Estimated by a model fitted to DFT

Formula	Functional	Remark	W$_{sep}$ [J m⁻²]
orthorhombic BaAg$_2$ (112) on orthorhombic FeAl$_3$Si$_2$ (110)	ML-estimated r2SCAN+rVV10	-	1.7
tetragonal FePt (001) on orthorhombic LaGaO$_3$ (110)	ML-estimated r2SCAN+rVV10	this method failed a lab check: work of separation	1.5
orthorhombic GdScO$_3$ (001) on orthorhombic Na$_2$PtO$_2$ (001)	ML-estimated r2SCAN+rVV10	-	1.1
orthorhombic HfSi (210) on trigonal CaMg$_2$As$_2$ (0001)	ML-estimated r2SCAN+rVV10	this method failed a lab check: work of separation	1.1
cubic YH$_2$ (111) on orthorhombic Ag$_3$PS$_4$ (010)	ML-estimated r2SCAN+rVV10	this method failed a lab check: work of separation	1.7
Pm-3m LiTl(110) on Pnnm RuAs2(010)	ML-estimated r2SCAN+rVV10	this method failed a lab check: work of separation	1.4
hexagonal Zr$_5$Ge$_3$ (10-10) on hexagonal Sc$_5$Si$_3$ (10-10)	ML-estimated r2SCAN+rVV10	-	4.2
tetragonal PdHg (110) on tetragonal CuAl$_2$ (110)	ML-estimated r2SCAN+rVV10	-	2.5
orthorhombic Pd$_2$B (110) on cubic SrTe (100)	ML-estimated r2SCAN+rVV10	this method failed a lab check: work of separation	1.2
fcc Cu (100) on rhombohedral RbTbSe$_2$ (0001)	ML-estimated r2SCAN+rVV10	this method failed a lab check: work of separation	0.4
B1 TbTe (100) on rhombohedral B (11-20)	ML-estimated r2SCAN+rVV10	this method failed a lab check: work of separation	1.8
P4/nmm Ba2OTe(001) on F-43m BeS(110)	ML-estimated r2SCAN+rVV10	-	0.4
tetragonal MoSi$_2$ (110) on cubic LaB$_6$ (111)	ML-estimated r2SCAN+rVV10	-	2.3
orthorhombic BaCO$_3$ (100) on tetragonal MgF$_2$ (101)	ML-estimated r2SCAN+rVV10	-	0.8
P63/mmc Hf(10-10) on Pnma TiSi(210)	ML-estimated r2SCAN+rVV10	-	3.9
CuAu-I-type MnPt (101) on ilmenite-type CaSnO$_3$ (01-12)	ML-estimated r2SCAN+rVV10	this method failed a lab check: work of separation	1.5